Estimated by a model fitted to DFT

crystal, case, functional, binding energy in the neutral charge state [eV]
cubic CeO2, Si occupying one O site next to Si at a site normally held by Ce, ML-estimated HSE06, 2.02